Rough figures, taken from calculations and perturbed at random

monoclinic hafnia in P2_1/c, N_O-Sr_Hf | approximate DFT-HSE06 (remark: the host may rearrange around N_O(+3); the host may rearrange around Sr_Hf(0)) | binding energy of the complex (N_O⁺³ + Sr_Hf⁰ -> (N_O-Sr_Hf)⁺³, positive means attraction) 2.82 eV
wurtzite GaN in P63mc, C on Ga's site next to Zn on Ga's site | approximate DFT-HSE06 | binding energy of the complex (C_Ga⁺¹ + Zn_Ga⁰ -> (C_Ga-Zn_Ga)⁺¹, positive means attraction) 1.49 eV
monoclinic ZrO2 in P21/c, C on O's site next to Cl on O's site | approximate DFT-HSE06 (remark: a level of C_O–Cl_O may be missing) | binding energy of the complex (C_O⁺³ + Cl_O⁺¹ -> (C_O-Cl_O)⁺⁴, positive means attraction) -0.35 eV
α-aluminum oxide, La_Al-Mg_Al | approximate DFT-HSE06 | binding energy of the complex (neutral defects, positive means attraction) 1.07 eV